Crystal	Space group	System	Functional	Remark	Result
Sc5Si3 on 6H-SiC(000-1)	-	-	ML-r2SCAN with HSE06 band edges	this method failed a lab check	n-type Schottky barrier height 0.94 eV
Ba₂Y₆Zn₃Te₁₆	Pmc2₁	-	ML-HSE06	-	predicted energy gap 0.18 eV
BaHgPdF₆	C2	substitutional Hf impurity at the Pd site	ML-HSE06	further charges may be stable	E(0/-) - E_VBM 3.10 eV
MnSb2Te	P-1	(101) surface	ML-r2SCAN	-	E_surf 0.30 J m⁻²
Er₈Os₅Ba₃	Pmm2	-	ML-r2SCAN	-	E_f -0.13 eV atom⁻¹
cobalt (0001)/ML WSi₂N₄ junction	-	-	ML-r2SCAN+rVV10 with HSE06 band edges	this method failed a lab check	n-type Schottky barrier height 1.01 eV
Cs₃CaHg₂F₉	P3̄m1	-	ML-r2SCAN	-	electron effective mass m* 0.56 m0
BaGa₂Ge₂O₈	P2₁/c	substitutional Co impurity at the Ga site, in the growth limit that most favours this defect	ML-r2SCAN with HSE06 band edges	further charges may be stable	formation energy for EF in the middle of the band gap 0.71 eV
Y₂SnSe₄	C2/m	-	ML-r2SCAN+rVV10	-	electron effective mass m* 0.50 m0
a-Ge₀.₂Si₀.₁₄Sb₀.₂₈Se₀.₂₁S₀.₁₇	-	-	ML-r2SCAN+D3	a learned potential made the glass	per-atom formation energy -0.14 eV atom⁻¹
Na2MnFe2PdO8	P-4	-	ML-r2SCAN+U+rVV10	-	E_f -1.53 eV atom⁻¹
SmPaO4	R-3c	-	ML-HSE06+D3	4f levels left out	predicted energy gap 4.74 eV
P63/mmc Sm(0001) on C2/c Ta2O5(110), fit 2	-	-	ML-r2SCAN+rVV10	this method failed a lab check	work of interfacial separation 2.52 J m⁻²
ZnTe	P6₃mc	Zn self-interstitial	ML-HSE06	further charges may be stable	E(0/-) - E_VBM 1.90 eV
ZrVAs	I4/mmm	(3 0 1)-oriented surface	ML-r2SCAN+D4	-	E_surf 1.98 J m⁻²
CaSO₃	P2₁/c	(1 0 0)-oriented surface, from the bulk band edges	ML-HSE06	-	E_vac − E_VBM 6.97 eV